However they are worded, all statements below give machine-learned estimates of the named method's results, not calculations or measurements. Some random noise has been added.

The short answer is that the ML-estimated r2SCAN work of separation (relaxed separated slabs minus the joined interface, per unit area, with the impurity on its preferred side) for an interface holding 1.2e15 atoms/cm² of magnesium between titanium nitride (001) and caesium chloride-type ruthenium monosilicide (110) (remark: not checked against measurements) is about 1.2 J/m².
For a system consisting of an interface holding nitrogen at 5.1 atoms per nm² between nickel monoaluminide (110) and ζ-Fe2N-type dimolybdenum carbide (111) (remark: this method has passed no lab check, and failed one on pairs that react), the ML-estimated r2SCAN+rVV10 work of separation (relaxed, with the impurity staying on whichever surface gives the lower energy) is about 2.3 J/m².
For a layer of rhenium(0001) on a substrate of TaN-terminated tantalum nitride (11$\bar{2}$1) (ε-TaN type) with 3.8e14 atoms/cm² of nitrogen sandwiched between them (remark: not checked against measurements), the relaxed separation work at the ML-estimated r2SCAN level of theory is 3.32 J/m².
The ML-estimated r2SCAN number for the relaxed separation energy per unit area of cadmium(0001) in contact with B-terminated aluminium diboride-type niobium diboride (0001) across an interface containing 5.2 aluminum atoms per square nanometre (remark: not checked against measurements) is 1.2 J/m².
Going by ML-estimated r2SCAN, the relaxed film-substrate work of separation for chromium(110)/lithium niobate-type lithium tantalate (10$\bar{1}$0) with 8.5 atoms of sulfur per square nanometre between film and substrate (remark: not checked against measurements) should be about 0.1 J/m².
For the impurity-modified work of separation of a layer of titanium aluminide (101) on a substrate of olivine-type beryllium aluminate (101) with fluorine at an areal density of 7.9 nm^-2 sandwiched between them (remark: not checked against measurements), ML-estimated r2SCAN yields 0.9 J/m².
